Estimates, from a fitted model

For each compound: ML-estimated volume per atom [Å³]; ML-estimated thermal conductivity [W/(m K)]; ML-estimated Young's modulus [gigapascals]
DyV2IO9: 14.08 1.59 82
H4SeC6Cl2O2 (P21/c, monoclinic): 13.31 1.61 15.2
CaZn5In2P6: 20.2 2.69 99
SnHg6P4Br6: 26.9 0.55 31.1
Ti2Mg2H8P2N2O7: 10.56 2.02 65
EuFe3H6C6N6O3: 12.88 3.19 40.7
CaHF (calcium hydride fluoride): 13.22 4.96 95
Y2Rh: 24.6 5.7 38.6
Ba2LaSbSe6: 30.2 0.490 52
Mn2P2Rb7NO10: 18.22 0.88 44.1
GdFe4Mg12: 19.78 14.7 81
CCl12GaMo2Rb: 26.2 1.04 18.4
ZrH2N2O6: 11.34 1.94 38.3
NaSmSiO4: 12.90 2.06 124
NaCs2S4As: 31.6 0.71 18.4
SrV2SeO8: 13.94 1.73 69
Zn3Ga10: 18.68 50 91
KSmZnTe3: 33.5 0.93 33.4
Rb2Zn2Be3F12: 13.82 1.75 49.3
CaFeTaO5: 12.45 3.80 156
Cs2TaBr6: 34.8 0.452 13.2
KMn2Sb2: 27.6 2.09 34.2
La6.79Hf0.21Pd3: 30.0 0.78 38.0
K2Cr2NiH4O10: 12.39 1.86 46.3